Predictions of a model fitted to DFT for known or invented materials (not calculations):

[ML-r2SCAN] Pt2Se3 (space group R-3c): solar absorptivity of the opaque material = 45.9 %
[ML-r2SCAN] WPdZnIn (space group No. 216): solar absorptivity of the opaque material = 45.5 %